These calculated values have been blurred a little, so none is exact.

The approximate DFT-HSE06 data give the binding energy (positive if they attract) (between neutral defects) for the (C_O–N_O) defect complex in alpha-Al₂O₃ (R-3c, no. 167) as 1.9 eV.
This section concerns the (Sn_Ga–Zn_Ga) defect complex in beta-Ga₂O₃ (C2/m, no. 12), whose binding energy (positive if they attract) (between neutral defects) in approximate DFT-HSE06 is about 3.75 eV.
Evaluating the binding energy (positive if they attract) (between neutral defects) for the (B_Ge–Ga_Ge) defect complex in diamond-cubic Ge (Fd-3m, no. 227) with approximate DFT-HSE06 gives about -0.4 eV.
This section concerns N on O's site next to Si on Hf's site in HfZrO4 (Pc, an ordered alloy), whose binding energy (positive if they attract) (between neutral defects) in approximate DFT-HSE06 is about 0.10 eV.
